ML estimates for possibly hypothetical materials (not simulated directly)

crystal	method	remark	density [g cm⁻³]
Al₀.₆₈Zn₀.₃₂O₁.₃₄ glass	ML-r2SCAN+rVV10	a learned potential made the glass	3.74
amorphous Si90Hf10 oxide	ML-r2SCAN+rVV10	a learned potential made the glass	2.76
amorphous Al64Si36 oxynitride with 43% N	ML-r2SCAN+rVV10	a learned potential made the glass	3.01
Sb₄₄Sc₁₁Te₄₅ glass	ML-r2SCAN+rVV10	a learned potential made the glass	5.66
In₀.₆₃Sn₀.₂₆Ga₀.₁₁O₁.₆₃ glass	ML-r2SCAN+rVV10	a learned potential made the glass	6.66
non-crystalline Al₂₂W₅₇Y₂₁	ML-r²SCAN	a learned potential made the glass	11.19
amorphous Ge60Zr30Hf6Bi4 oxide	ML-r2SCAN+rVV10	a learned potential made the glass	4.91
As₁₆Ge₁₈In₅₉S₇ glass	ML-r2SCAN+rVV10	a learned potential made the glass	6.24